Crystal  Symmetry  Method  Remark  Result
Ti2SrO5  Pmmn, no. 59  ML-r2SCANh  -  static dielectric constant κ 14.0
Ga (010) on a MoO3 (100) substrate  -  ML-r2SCAN+rVV10 with HSE06 band edges  -  n-SBH 0.28 eV
amorphous SiO2/HfO2 with an oxide layer of 50% La and 50% Ce  -  ML-r²SCAN  a learned potential made the glass; this method failed a lab check; the HfO2 is largely crystalline  ΔV_T -0.543 V
amorphous Si59Sr34Sc7 oxide  -  ML-r²SCAN  a learned potential made the glass  predicted E_g including tail states 4.40 eV